# Neural-network predictions (not first-principles results)

When Mg8Nb2Zn2AgRh4 in C2/m, no. 12 is calculated with ML-r²SCAN, the room-temperature resistivity is 33.7 μΩ·cm. We ran ML-r²SCAN on Sc4OSb3 in Pm-3m, no. 221 and found that its room-temperature resistivity is 43.5 μΩ·cm. When Y2Zr5Sc2W2C8 in C2, no. 5 is calculated with ML-r²SCAN, the room-temperature resistivity is 63 μΩ·cm. When Sc2Pt5Zn in Cmm2, no. 35 is calculated with ML-r²SCAN, the room-temperature resistivity is 17.2 μΩ·cm. We ran ML-r²SCAN on Ac4SbS3 in R-3m, no. 166 and found that its room-temperature resistivity is 35.5 μΩ·cm. We ran ML-PBEsol on FeCu8Sn2O in Amm2, no. 38 and found that its room-temperature resistivity is 29.6 μΩ·cm. We ran ML-r²SCAN on Ti3Fe9N4 in R3 and found that its room-temperature resistivity is 99 μΩ·cm. When YScHf2As4 in P4mm, no. 99 is calculated with ML-r²SCAN, the room-temperature resistivity is 24.2 μΩ·cm.